These calculated values have been blurred a little, so none is exact

* hafnium(IV) oxide (HfO2) (P2_1/c, no. 14), titanium–vacancy pair moving on the hafnium sublattice, monoclinic, q = -4: approximate r²SCAN migration barrier (along [0 0 1]) 2.47 eV
* beta-Ga2O3 (C2/m), C on O's site next to Zn on Ga's site: approximate HSE06 transition level above valence band (-1/-2) 4 eV
* ordered Hf0.5Zr0.5O2 (Pc, no. 7), tantalum–gallium complex (Ta_Hf–Ga_Hf), chemically ordered alloy: approximate HSE06 binding energy (positive if they attract) (Ga_Hf(0) + Ta_Hf(+1) → Ga_Hf–Ta_Hf(+1)) 0.25 eV
* rhombohedral perovskite lanthanum aluminium oxide, hydrogen–vacancy complex (H_i–Va_Al): approximate HSE06 (remark: the host may rearrange around v_Al–H_i(+1)) binding energy (positive if they attract) (v_Al(0) + H_i(+1) → v_Al–H_i(+1)) 2.18 eV